Zn2SiTe4 in I-4, no. 82 by ML-HSE06 -> predicted band-gap energy 1.6 eV
Mg3WO6 in R3 by ML-HSE06 -> predicted band-gap energy 4.9 eV
C6H3BrN2O5 in P21 by ML-HSE06 -> predicted band-gap energy 3.1 eV
Ca2H3I in P-3m1, no. 164 by ML-HSE06 -> predicted band-gap energy 2.4 eV
LaPrCr2O6 in Pmc21 by ML-HSE06 (remark: 4f levels left out) -> predicted band-gap energy 4.3 eV
ZnYSbSe in P21/c, no. 14 by ML-HSE06 -> predicted band-gap energy 0.5 eV
NaMgBO3 in P-3 by ML-HSE06 -> predicted band-gap energy 6.1 eV
silver arsenide (Ag2As7) in C2/m, no. 12 by ML-HSE06 -> predicted band-gap energy 0.1 eV
tin nickel gold oxide (Sn12NiAu11O48) in Cmmm, no. 65 by ML-HSE06 -> predicted band-gap energy 1.4 eV
calcium gallium fluoride (CaGaF5) in C2/c, no. 15 by ML-DD-RSH-CAM with spin-orbit coupling -> predicted band-gap energy 11.3 eV
C3H6ClN3O4 in Cmc21 by ML-HSE06 -> predicted band-gap energy 4.5 eV
V3N2 in Pmn21 by ML-HSE06 -> predicted band-gap energy 0.0 eV
Bi2WO6 in Pca21 by ML-HSE06 -> predicted band-gap energy 3.4 eV
LiNd(SO4)2·H2O in P21/c, no. 14 by ML-HSE06 (remark: 4f levels left out) -> predicted band-gap energy 7.9 eV
Mg2TlSbO6 in R-3, no. 148 by ML-DD-r²SCANH with spin-orbit coupling -> predicted band-gap energy 3.9 eV
C14H16F3NO2 in P-1, no. 2 by ML-HSE06 -> predicted band-gap energy 4.6 eV